Output of a DFT surrogate for possibly hypothetical materials:

We ran ML-r2SCAN+rVV10 on the (02-21) surface of InZrTe2 (R3m) and found that its surface energy γ is 0.38 J m⁻². When Fm-3m Ga(111) on I-42m Cu2CdGeSe4(103) is calculated with ML-r2SCAN+rVV10 with HSE06 band edges (remark: this method failed a lab check), the n-type barrier height is 0.14 eV. We ran ML-r²SCAN on ZrTaN3(0001) (R-3, No. 148) and found that its ionisation energy is 6.69 eV. We ran ML-r2SCAN+rVV10 on HfSe2Br2 (C2/m) and found that its κL (avg., isotopically pure, 300 K, r2SCAN-BTE) is 2.17 W m⁻¹ K⁻¹.